Machine-learning estimates, not calculations

Calculations on nickel(111)/zinc fluoride (110) with estimated r2SCAN+rVV10 (remark: this method failed a lab check: a work of adhesion's change between two substrates) yield a separation work of 0.8 J m-2.

With estimated r2SCAN+rVV10, we obtain for Fd-3m Ca2Ta2O7(100) on Fm-3m Rb2TeCl6(100) an ideal work of separation (W_sep) of 0.8 J m-2.

With estimated r2SCAN+rVV10, we obtain for a film of tetragonal Ta₄N₅(100) on tetragonal Rb₂CaH₄(001) (remark: this method failed a lab check: work of separation) an ideal work of separation (W_sep) of 1 J m-2.

With estimated r2SCAN+rVV10, we obtain for a film of tetragonal AlInAs₂(112) [zincblende (110)] on hexagonal molybdenum diselenide (0001) an ideal work of separation (W_sep) of 0.3 J m-2.

Calculations on cobalt(0001)/rhenium diboride (101̄0) with estimated r2SCAN+rVV10 (remark: this method has passed no lab check, and failed one on pairs that react) yield a separation work of 4.6 J m-2.

Calculations on a film of C49 zirconium disilicide (001) on tetragonal RbAgO(110) with estimated r2SCAN+rVV10 (remark: this method failed a lab check: work of separation) yield an ideal work of separation (W_sep) of 1 J m-2.

With estimated r2SCAN+rVV10, we obtain for a film of monoclinic tantalum ditelluride (201̄) on orthorhombic dicalcium silicide (001) (remark: this method failed a lab check: work of separation) an ideal work of separation (W_sep) of 1 J m-2.

With estimated r2SCAN+rVV10, we obtain for a film of cubic PdCu₃(110) on γ-Mg₂GeO₄(110) (remark: this method failed a lab check: work of separation) an ideal work of separation (W_sep) of 1.5 J m-2.

With estimated r2SCAN+rVV10, we obtain for I4/mcm W2B(101) on P3221 SiO2(10-10) (remark: this method failed a lab check: work of separation) an ideal work of separation (W_sep) of 3 J m-2.

Calculations on a film of cubic ytterbium(100) on tetragonal Cu₂HgGeS₄(001) with estimated r2SCAN+rVV10 (remark: this method failed a lab check: work of separation) yield an ideal work of separation (W_sep) of 3.7 J m-2.

Calculations on a film of hexagonal tungsten carbide (101̄0) on orthorhombic perovskite barium titanate (100) with estimated r2SCAN+rVV10 (remark: this method failed a lab check: work of separation) yield an ideal work of separation (W_sep) of 1.4 J m-2.

With estimated r2SCAN+rVV10, we obtain for a film of hexagonal LaCu₂(0001) on body-centered cubic tungsten(110) an ideal work of separation (W_sep) of 3.9 J m-2.

With estimated r2SCAN+rVV10, we obtain for C2/m HgCdO2(100) on P-3m1 Sm2O2S(0001) an ideal work of separation (W_sep) of 1 J m-2.

With estimated r2SCAN+rVV10, we obtain for a film of orthorhombic Ag₂GeS₃(100) on B1 lutetium nitride (100) an ideal work of separation (W_sep) of 0.8 J m-2.

Calculations on a film of hexagonal hafnium(101̄1) on orthorhombic SrCaGe(001) with estimated r2SCAN+rVV10 (remark: this method failed a lab check: work of separation) yield an ideal work of separation (W_sep) of 1.7 J m-2.

Calculations on Ru(0001) on ReB2(10−10) (rhenium diboride structure) with estimated r2SCAN+rVV10 (remark: this method has passed no lab check, and failed one on pairs that react) yield a separation work of 5.3 J m-2.

Calculations on a film of bcc chromium(100) on orthorhombic Ba₃P₄(110) with estimated r2SCAN+rVV10 (remark: this method failed a lab check: work of separation) yield an ideal work of separation (W_sep) of 2 J m-2.

Calculations on Fm-3m Cu(100) on Fddd TiGe2(010) with estimated r2SCAN+rVV10 yield an ideal work of separation (W_sep) of 2.5 J m-2.

With estimated r2SCAN+rVV10, we obtain for a film of tetragonal Y₂BiO₂(001) on orthorhombic dicalcium silicide (001) (remark: this method failed a lab check: work of separation) an ideal work of separation (W_sep) of 1.4 J m-2.

With estimated r2SCAN+rVV10, we obtain for a film of tetragonal NbRu(101) on tetragonal molybdenum dioxide (100) an ideal work of separation (W_sep) of 2.6 J m-2.

Calculations on Fd-3m PrPt2(100) on Pm-3m Ti3AlC(110) with estimated r2SCAN+rVV10 yield an ideal work of separation (W_sep) of 4 J m-2.

Calculations on P4/mbm Nb3Si2(111) on Imm2 Cu2SnTe3(121) with estimated r2SCAN+rVV10 yield an ideal work of separation (W_sep) of 2.7 J m-2.

Calculations on a film of trigonal tantalum hemicarbide (011̄1) on orthorhombic scandium monosilicide (001) with estimated r2SCAN+rVV10 yield an ideal work of separation (W_sep) of 2.6 J m-2.

With estimated r2SCAN+rVV10, we obtain for lead(001)/magnesium oxide (110) (remark: this method failed a lab check: a work of adhesion's change between two substrates) a separation work of 0.8 J m-2.